Estimates for ideal, clean interfaces

With ML-predicted r2SCAN+rVV10, we obtain for lithium arsenide (0001) covered by gold(111) (remark: this method failed a lab check: work of separation) a work of separation of 1.16 J/m².

Calculations on magnesium bromide (0001) covered by copper zinc germanium selenide (101) with ML-predicted r2SCAN+rVV10 yield a work of separation of 0.16 J/m².

With ML-predicted r2SCAN+rVV10, we obtain for PtTe(0001) covered by platinum digermanide (010) a work of separation of 0.8 J/m².

Calculations on strontium orthotitanate (001) covered by TbMg(100) with ML-predicted r2SCAN+rVV10 (remark: this method failed a lab check: work of separation) yield a work of separation of 2.32 J/m².

With ML-predicted r2SCAN+rVV10, we obtain for palladium diantimonide (110) covered by Nb₃B₄(001) a work of separation of 3.34 J/m².

Calculations on dihafnium silicide (211) covered by rhodium(110) with ML-predicted r2SCAN+rVV10 yield a work of separation of 5.41 J/m².

Calculations on tantalum oxynitride (100) covered by tantalum hemicarbide (101̄0) with ML-predicted r2SCAN+rVV10 (remark: this method failed a lab check: work of separation) yield a work of separation of 3.22 J/m².

Calculations on SrCaSi(001) covered by terbium arsenide (100) with ML-predicted r2SCAN+rVV10 (remark: this method failed a lab check: work of separation) yield a work of separation of 1.02 J/m².

With ML-predicted r2SCAN+rVV10, we obtain for titanium(0001) covered by YAg(111) a work of separation of 2.92 J/m².

Calculations on Ce(001) on W-ended WC(0001) (tungsten carbide structure) with ML-predicted r2SCAN+rVV10 (remark: this method has passed no lab check, and failed one on pairs that react) yield a work of separation of 3.45 J/m².

Calculations on P-4m2 InGaAs2(100) [zincblende (110)] on Pnma CaSnO3(001) with ML-predicted r2SCAN+rVV10 yield a work of separation of 1.25 J/m².

Calculations on copper antimony disulfide (001) covered by FeCo(110) with ML-predicted r2SCAN+rVV10 (remark: this method failed a lab check: work of separation) yield a work of separation of 2.35 J/m².

With ML-predicted r2SCAN+rVV10, we obtain for Im-3m Nb(110) on I-42d ZnSnP2(101) (remark: this method failed a lab check: work of separation) a work of separation of 2.93 J/m².

Calculations on lead selenide (100) covered by ytterbium disilicide (112̄0) with ML-predicted r2SCAN+rVV10 (remark: this method failed a lab check: work of separation) yield a work of separation of 0.83 J/m².

With ML-predicted r2SCAN+rVV10, we obtain for nickel diantimonide (010) covered by titanium digermanide (111) a work of separation of 1.49 J/m².

Calculations on P63/mmc Mg(10-11) on P-3m1 Sm2O2Se(01-11) with ML-predicted r2SCAN+rVV10 (remark: this method failed a lab check: work of separation) yield a work of separation of 1.16 J/m².